Properties predicted by machine learning for possibly hypothetical materials (not calculations):

Crystal, Theory, Remark, φ_Bn [eV]
VP on Si(111), ML-r2SCAN with HSE06 band edges, this method failed a lab check, 0.52
VCoSi/β-Ga₂O₃(001) metal-semiconductor junction, ML-r2SCAN with HSE06 band edges, this method failed a lab check, 0.26
TiH₂/β-Ga₂O₃(2̄01) metal-semiconductor junction, ML-r2SCAN with HSE06 band edges, this method failed a lab check, -0.16
MgIn/6H-SiC(0001) metal-semiconductor junction, ML-r2SCAN with HSE06 band edges, this method failed a lab check, 1.12
NbSn₂/In₂AsP(001) metal-semiconductor junction, ML-r2SCAN with HSE06 band edges, this method failed a lab check, 0.01
ErAs/6H-SiC(0001) metal-semiconductor junction, ML-r2SCAN with HSE06 band edges, this method failed a lab check; 4f levels left out, 1.39
PtSn2 on 6H-SiC(0001), ML-r2SCAN with HSE06 band edges, this method failed a lab check, 1.28
RhTe/AlN(0001) metal-semiconductor junction, ML-r2SCAN with HSE06 band edges, this method failed a lab check, 1.82
WB₂/CdSe(101̄0) metal-semiconductor junction, ML-r2SCAN with HSE06 band edges, this method failed a lab check, -0.22
VPt₂/InGaAs₂(001) metal-semiconductor junction, ML-r2SCAN with HSE06 band edges, this method failed a lab check, 0.04
Ta2AlC on Ge(001), ML-r2SCAN with HSE06 band edges, this method failed a lab check, 0.45
YPt₂/AlN(101̄0) metal-semiconductor junction, ML-r2SCAN with HSE06 band edges, this method failed a lab check, 3.10